Estimated by a model fitted to DFT

## tetragonal TaP(001)/tetragonal BaTiO$_{3}$(110) interface
ML-r2SCAN+rVV10 results
remark: this method failed a lab check: work of separation
work of separation (WoS): 2.47 J/m2

## hexagonal TaS$_{2}$(0001)/orthorhombic SrSn(111) interface
ML-r2SCAN+rVV10 results
work of separation (WoS): 1.31 J/m2

## Cmcm BaPd(010) on P4/nmm LiOH(001)
ML-r2SCAN+rVV10 results
remark: this method failed a lab check: work of separation
work of separation (WoS): 0.61 J/m2

## V(110) on YSi(111) (CrB structure)
ML-r2SCAN+rVV10 results
remark: this method has passed no lab check, and failed one on pairs that react
interfacial cleavage energy: 3.02 J/m2

## P42/mnm Ti2N(111) on P-6m2 InSe(0001)
ML-r2SCAN+rVV10 results
remark: this method failed a lab check: work of separation
work of separation (WoS): 2.13 J/m2

## hexagonal NbAu$_{2}$(10$\bar{1}$1)/hexagonal K$_{3}$Bi(10$\bar{1}$0) interface
ML-r2SCAN+rVV10 results
remark: this method failed a lab check: work of separation
work of separation (WoS): 1.08 J/m2

## cubic CeO$_{2}$(111)/wolframite-type ZnWO$_{4}$(110) interface
ML-r2SCAN+rVV10 results
work of separation (WoS): 1.21 J/m2

## rhombohedral AlF$_{3}$(10$\bar{1}$4)/B3 BeTe(110) interface
ML-r2SCAN+rVV10 results
work of separation (WoS): 0.76 J/m2

## cubic Fe(110)/inverse perovskite Ti$_{3}$AlN(111) interface
ML-r2SCAN+rVV10 results
work of separation (WoS): 5.07 J/m2

## P6/mmm YB2(10-10) on P-62m TaN(10-10)
ML-r2SCAN+rVV10 results
work of separation (WoS): 4.24 J/m2

## fcc Cu(111)/rhombohedral Te$_{4}$O$_{9}$(0001) interface
ML-r2SCAN+rVV10 results
remark: this method failed a lab check: work of separation
work of separation (WoS): 1.02 J/m2

## tetragonal Nb$_{5}$Si$_{3}$(100)/body-centered cubic Ta(100) interface
ML-r2SCAN+rVV10 results
work of separation (WoS): 4.38 J/m2